formula & symmetry & functional & heat of formation with spin-orbit effects included [eV/atom] \\
\hline
Mg3BiSb & P21/m & ML-r2SCAN+rVV10 & -0.35 \\